Estimates, from a fitted model

# ML-estimated melting point [K]; ML-estimated thermal conductivity k [W/(m K)]; ML-estimated modulus of compression [GPa]; ML-estimated formation enthalpy per atom [eV/atom]; ML-estimated Debye θ [kelvin]
KNNa₂: 651, 3.79, 24.0, 0.18, 258
NbTl: 1451, 13.8, 119, 0.13, 229
I₃Sc: 1009, 1.24, 13.9, -1.4, 134
PRb: 897, 1.19, 18.9, -0.50, 187
Rb4MnBr6: 814, 0.75, 15.6, -1.8, 142
Br₆N₆: 237, 2.03, 7.5, 0.23, 117
S₁₉Tb₁₀: 1887, 2.21, 89, -2.0, 313
Cl₁₈Cs₈Gd₂Pt: 892, 0.52, 15.1, -2.1, 143